Machine-learned estimates follow: all values approximate what the named method would give, and none is a calculation or measurement. Some random noise has been added.

If you need the best-site segregation energy for a single Cr interstitial sitting between the iridium (fcc) film and the germanium (001) surface (remark: an idealized interface), ML-predicted r²SCAN gives -2.9 eV.
In this work, the work of separation after relaxation for osmium (0001) on ruthenium monosilicide (110) with F at a coverage of 0.15 ML where the two meet (remark: not checked against measurements) at the ML-predicted r²SCAN level is 2.2 J/m².
We report the ML-predicted r²SCAN relaxed work of separation (impurity left on the energetically preferred surface) for a film of gold (111) on Sr-terminated strontium hafnate (101) with 2.3 atoms of F per square nanometre at the interface (remark: not checked against measurements) as about 0.4 J/m².
Question: For an interface holding F impurities at 7.5e14 cm⁻² between silver (001) and hafnium carbide (001) (remark: not checked against measurements), what is the relaxed separation work (lower of the values for leaving the impurity on the film or on the substrate) in ML-predicted r²SCAN? Answer: 1.2 J/m².
If ML-predicted r2SCAN+rVV10 is used for the Al3Sc (111)/zirconium carbide (001) boundary decorated with Zr at a coverage of 0.55 ML (remark: this method has passed no lab check, and failed one on pairs that react), the resulting interfacial work of separation (both surfaces relaxed, impurity retained by the one that binds it more strongly) is 2.9 J/m².
[ML-predicted r²SCAN] The segregation energy for Ga occupying one Si site at the silicon (111) face beneath a layer of rhodium (fcc) (remark: an idealized interface) is -0.8 eV.
The predicted binding energy Eb (positive if bound) for neutral pair from neutral constituents for Li at an interstitial site paired with Te incorporated on the As sublattice (Li_i–Te_As) in CuAu-type In0.5Ga0.5As (atomically ordered alloy), using ML-predicted HSE, is 0.41 eV.
Entry for the Pd interstitial paired with vanadium on a lattice site in diamond cubic silicon: ML-predicted HSE binding energy E_b for neutral defects (> 0 is attractive) = 1.7 eV.
The ML-predicted HSE number for the E_b for neutral pair from neutral constituents (positive means attraction) of the Cl-Pt pair (Cl_O–Pt_i) in α-quartz GeO2 (No. 152) is 1.42 eV.
